Estimated by a model fitted to DFT

crystal; case; functional; remark; ε(-1/-2) − E_V [eV]
monoclinic HfO2; Ni_Hf-Ti_Hf complex; estimated HSE06; shallow levels aren't counted; 1.69